Properties predicted by machine learning for known or invented materials

At the ML-r²SCAN level, Ti₄P₃ on GaN(0001̄) shows an interface energy per unit area of 0.6 J/m². According to ML-r²SCAN, ZrNi₃ on Si(111), with segregated H has an interface energy per unit area of 0.1 J/m². At the ML-r²SCAN level, ZrIr3 on Si(111) shows an interface energy per unit area of -0.3 J/m². At the ML-r²SCAN level, ZrTe₃ on Ge(111) shows an interface energy per unit area of 0.5 J/m². At the ML-r²SCAN level, LaZn₄ on BeTe(001) shows an interface energy per unit area of -0.4 J/m². According to ML-r²SCAN, AuAl₂ on GaAs(100) has an interface energy per unit area of 0.9 J/m². According to ML-r²SCAN, TiSe on ZnO(101̄0) has an interface energy per unit area of -1.9 J/m². According to ML-r²SCAN, CuGa2 on AlGaN2(0001) has an interface energy per unit area of 1.0 J/m². According to ML-r²SCAN, NiB on Si(100), with segregated H has an interface energy per unit area of 0.6 J/m². According to ML-r²SCAN, Yb on Ge(111) has an interface energy per unit area of -1.7 J/m². At the ML-r²SCAN level, Ti₃AlC₂ on BeTe(001) shows an interface energy per unit area of -0.6 J/m². At the ML-r²SCAN level, ZrH on 6H-SiC(0001) shows an interface energy per unit area of 1.2 J/m². According to ML-r²SCAN, AuAl₂ on AlN(101̄0) has an interface energy per unit area of 1.9 J/m². According to ML-r²SCAN, FeGe on AlGaN₂(101̄0) has an interface energy per unit area of 2.3 J/m². According to ML-r²SCAN, YSe on ZnSe(001) has an interface energy per unit area of -0.9 J/m². At the ML-r²SCAN level, Mo3P on ZnS(001) shows an interface energy per unit area of 1.1 J/m². According to ML-r²SCAN, NbS on InP(100) has an interface energy per unit area of 0.2 J/m². At the ML-r²SCAN level, TiPdGe on GaAs(100) shows an interface energy per unit area of 0.8 J/m². According to ML-r²SCAN, Zr₂Rh on Ga₂AsP(110) has an interface energy per unit area of -0.4 J/m². At the ML-r²SCAN level, WNi4 on 3C-SiC(110) shows an interface energy per unit area of 1.7 J/m². According to ML-r²SCAN, WGe2 on Ga2AsP(110) has an interface energy per unit area of 1.2 J/m². According to ML-r²SCAN, Nb₃Pt on Ge(100) has an interface energy per unit area of 0.7 J/m². At the ML-r²SCAN level, PdGa5 on GaAs(001) shows an interface energy per unit area of 0.6 J/m². According to ML-r²SCAN, V₃Ge on c-BN(001) has an interface energy per unit area of 3.4 J/m².